These calculated values have been blurred a little, so none is exact.

For a system consisting of diffusion of the Ga_C-V_C complex in carbon (#227, diamond-cubic, doubly negative, unpaired electrons: 1) (remark: r2SCAN's barrier changed by -0.39 eV from the smaller supercell to the larger, so it may not be converged in the cell's size), the approximate r²SCAN top of the highest hop in which the guest moves is about 8.01 eV.
Note on the Mo(Be) alloy at 900 K: segregation energy at the deepest site with approximate r²SCAN is about -1.7 eV.
Approximate HSE | Au hopping between interstitial positions in carborundum (#186, 4H, singly positive) | migration barrier (within the (0 0 1) plane) | about 0.9 eV
Note that the approximate r²SCAN migration barrier (in all three dimensions) for Ge hopping between interstitial positions in zinc(II) selenide (#216, zinc-blende, doubly positive) is about 0.85 eV.
The approximate r²SCAN top of the highest hop in which the guest moves for diffusion of the Ga_La-V_La complex in lanthanum(III) oxide (#164, hexagonal, triply negative) is about 1.62 eV.
When a substitutional Si impurity at the La site paired with a H interstitial in hexagonal lanthanum(III) oxide (#164) is treated with approximate HSE, the metastable transition level above valence band (+2/+1) is about 4.7 eV.
The predicted valence offset (film less substrate) for Imm2 SrSi6N8(010) on Pbcm PbO(100), using approximate r²SCAN+rVV10 with HSE06 band edges, is -0.7 eV.
Density functional theory with approximate r²SCAN puts the metastable transition level above valence band (-2/-3) for a substitutional Ge impurity at the Zr site paired with the O self-interstitial in monoclinic zirconium oxide (#14) at about 3.91 eV.
Going by approximate r²SCAN+rVV10 with HSE06 band edges, the hole barrier for Fm-3m Ag(110) on Ama2 Sr2SnS4(010) (remark: this method failed a lab check: a barrier's change between two metals on one substrate) should be about 2.3 eV.
Evaluating the shift of the electron barrier for the P dopant occupying Si site 24 in the amorphous Ti₀.₅₀Si₀.₅₀ contact film on Si (wide sample 6, neighboring atoms: 7 Ti and 2 Si) with approximate r²SCAN (Ansatz, unrelaxed, k points: 3) gives -0.05 eV.
The approximate r²SCAN with HSE06 band edges hole barrier for TaPd2 on β-Ga2O3(100) (remark: this method failed its lab check) is 3.95 eV.
The approximate r²SCAN result for the segregation energy (from the interior of Si0.5Ge0.5) of interfacial O_i in Si₀.₅Ge₀.₅/Si(110) (areal density 0.6 × 10¹⁴ cm⁻²) (remark: the alloy is an ordered stand-in) is about 0.1 eV.
Applied to a substitutional Na impurity at the Zn site paired with a Li interstitial in zincite (zinc(II) oxide) (remark: a level of Na_Zn may be missing), approximate r²SCAN gives the binding energy (positive if they attract) (Na_Zn(-1) + Li_i(+1) → Na_Zn–Li_i(0)) as about 0.68 eV.
